## monoclinic Pd4SnMnS6 [Pm, No. 6]
ML-r2SCAN results
interband contribution to ε2 at 3 eV: 11.0

## Zn3Fe12Si2PtC6 [P3m1]
ML-r2SCAN results
interband contribution to ε2 at 3 eV: 14.9

## trigonal Ba6CaAg6P4Pd12 [P-3, No. 147]
ML-r2SCAN results
interband contribution to ε2 at 3 eV: 9.9

## MgHf2ZrRh4 [R-3m]
ML-r2SCAN results
interband contribution to ε2 at 3 eV: 12.4

## orthorhombic Ag3Sc2LaGe3 [Pnnm, No. 58]
ML-r2SCAN results
interband contribution to ε2 at 3 eV: 15.6

## ScNiBi2 [P4/nmm]
ML-r2SCAN+rVV10 results
interband contribution to ε2 at 3 eV: 14.1

## triclinic Zr2Y6Te5Se2 [P-1, No. 2]
ML-r2SCAN+rVV10 results
interband contribution to ε2 at 3 eV: 5.56

## orthorhombic Mn2AcBa3O8 [Amm2, No. 38]
ML-r2SCAN+U results
interband contribution to ε2 at 3 eV: 1.01